RuTe2 (ruthenium ditelluride) (Pa-3), I_Te, in the growth that favours it most | ML-r2SCAN with HSE06 band edges (remark: further charges may be stable) | defect formation enthalpy with the Fermi energy at midgap: 0.92 eV
C7H10B2O5 (P-1), H_C, in the growth that favours it most | ML-r2SCAN with HSE06 band edges (remark: further charges may be stable) | defect formation enthalpy with the Fermi energy at midgap: 1.46 eV
CaMgSi (calcium magnesium silicide) (Pnma), Ca_Mg, in the growth that favours it most | ML-r2SCAN with HSE06 band edges (remark: further charges may be stable) | defect formation enthalpy with the Fermi energy at midgap: 0.41 eV
V2O3(TeO3)2 (P21/c), v_V, in the growth that favours it most | ML-r2SCAN+rVV10 with HSE06 band edges (remark: further charges may be stable) | defect formation enthalpy with the Fermi energy at midgap: 5.16 eV
YN (Fm-3m), Cl on N's site, in the growth that favours it most | ML-r2SCAN with HSE06 band edges (remark: further charges may be stable) | defect formation enthalpy with the Fermi energy at midgap: -0.13 eV
Ga3O3(PO4) (R3m), N_O, in the growth that favours it most | ML-r2SCAN with HSE06 band edges (remark: further charges may be stable) | defect formation enthalpy with the Fermi energy at midgap: 2.08 eV
MgBe4Te4Se2 (Pm-3m), Te_i, in the growth that favours it most | ML-r2SCAN+rVV10 with HSE06 band edges (remark: further charges may be stable) | defect formation enthalpy with the Fermi energy at midgap: 2.32 eV
AgVO3·H2O (Pnma), W on V's site, in the growth that favours it most | ML-r2SCAN+rVV10 with HSE06 band edges (remark: further charges may be stable) | defect formation enthalpy with the Fermi energy at midgap: 0.75 eV
ordered CdTe0.5Se0.5 (P3m1), Te_i, in the growth that favours it most | ML-r2SCAN+rVV10 with HSE06 band edges (remark: further charges may be stable) | defect formation enthalpy with the Fermi energy at midgap: 1.63 eV
AgP15 (P-1), N_P, in the growth that favours it most | ML-r2SCAN+rVV10 with HSE06 band edges (remark: further charges may be stable) | defect formation enthalpy with the Fermi energy at midgap: 1.19 eV
MgAlF5 (Cmmm), Li_Mg, in the growth that favours it most | ML-r2SCAN with HSE06 band edges (remark: further charges may be stable) | defect formation enthalpy with the Fermi energy at midgap: -1.03 eV
Dy4Se7 (Pc), V_Se, in the growth that favours it most | ML-r2SCAN with HSE06 band edges (remark: further charges may be stable) | defect formation enthalpy with the Fermi energy at midgap: 0.56 eV
Sr3Al2N4 (C2/c), V_N, in the growth that favours it most | ML-r2SCAN with HSE06 band edges (remark: further charges may be stable) | defect formation enthalpy with the Fermi energy at midgap: 1.12 eV
AgCu2PSe4 (I-42m), Al_Ag, in the growth that favours it most | ML-r2SCAN with HSE06 band edges (remark: further charges may be stable) | defect formation enthalpy with the Fermi energy at midgap: 1.94 eV
ordered Mg0.5Cd0.5Se (P-4m2), Na_Cd, in the growth that favours it most | ML-r2SCAN+rVV10 with HSE06 band edges (remark: further charges may be stable) | defect formation enthalpy with the Fermi energy at midgap: 0.63 eV
CsAs2Se3 (Pnma), F_Se, in the growth that favours it most | ML-r2SCAN+rVV10 with HSE06 band edges (remark: further charges may be stable) | defect formation enthalpy with the Fermi energy at midgap: 0.94 eV
LiBaBO3 (P213), H_i, in the growth that favours it most | ML-r2SCAN with HSE06 band edges (remark: further charges may be stable) | defect formation enthalpy with the Fermi energy at midgap: 1.52 eV
CuGaSe2 (I-42d), Pm on Cu's site, in the growth that favours it most | ML-r2SCAN with HSE06 band edges (remark: further charges may be stable) | defect formation enthalpy with the Fermi energy at midgap: 2.77 eV
MgCaO2 (P3m1), interstitial O, in the growth that favours it most | ML-r2SCAN with HSE06 band edges (remark: further charges may be stable) | defect formation enthalpy with the Fermi energy at midgap: 1.92 eV
CdMoSO6 (P-421m), S on Mo's site, in the growth that favours it most | ML-r2SCAN+rVV10 with HSE06 band edges (remark: further charges may be stable) | defect formation enthalpy with the Fermi energy at midgap: 0.99 eV
ordered Ga0.5Al1.5O3 (R-3), Mn_Ga, in the growth that favours it most | ML-r2SCAN with HSE06 band edges (remark: further charges may be stable) | defect formation enthalpy with the Fermi energy at midgap: 0.32 eV
Ag2AuAsS4 (I-4), Au on As's site, in the growth that favours it most | ML-r2SCAN with HSE06 band edges (remark: further charges may be stable) | defect formation enthalpy with the Fermi energy at midgap: 1.28 eV
orthorhombic scandium tungstate, O_i, in the growth that favours it most | ML-r2SCAN with HSE06 band edges (remark: further charges may be stable) | defect formation enthalpy with the Fermi energy at midgap: 2.30 eV
BiSiTe3 (P-31m), Zn_Te, in the growth that favours it most | ML-r2SCAN+rVV10 with HSE06 band edges (remark: further charges may be stable) | defect formation enthalpy with the Fermi energy at midgap: 2.05 eV
K2InP2S7 (C2/m), V_S, in the growth that favours it most | ML-r2SCAN+rVV10 with HSE06 band edges (remark: further charges may be stable) | defect formation enthalpy with the Fermi energy at midgap: 0.70 eV
Ag2ZnSnTe4 (I-4), Tl_Sn, in the growth that favours it most | ML-r2SCAN+rVV10 with HSE06 band edges (remark: further charges may be stable) | defect formation enthalpy with the Fermi energy at midgap: 0.33 eV
Ga6MoO12 (R-3), Na on Ga's site | an ML model of the study of a defect (r2SCAN, against HSE06's band edges) (remark: further charges may be stable) | defect formation energy at mid-gap under the most favorable growth conditions: 3.17 eV
Zn3BePoTe3 (R3m), Na_i | an ML model of the study of a defect (r2SCAN+rVV10, against HSE06's band edges) (remark: further charges may be stable) | defect formation energy at mid-gap under the most favorable growth conditions: 1.36 eV
BiAl2Se4 (P4/nnc), At_Se, in the growth that favours it most | ML-r2SCAN+rVV10 with HSE06 band edges (remark: further charges may be stable) | defect formation enthalpy with the Fermi energy at midgap: 1.11 eV
BeMgGe2As4 (I-42m), Co on Ge's site | an ML model of the study of a defect (r2SCAN, against HSE06's band edges) (remark: further charges may be stable) | defect formation energy at mid-gap under the most favorable growth conditions: 2.05 eV
ordered Hg0.25Zn0.75O (Pmn21), Cu_Zn | an ML model of the study of a defect (r2SCAN, against HSE06's band edges) (remark: further charges may be stable) | defect formation energy at mid-gap under the most favorable growth conditions: 0.55 eV
Lu6Ge4O17 (P2/c), Fe on Lu's site, in the growth that favours it most | ML-r2SCAN with HSE06 band edges (remark: further charges may be stable) | defect formation enthalpy with the Fermi energy at midgap: 0.99 eV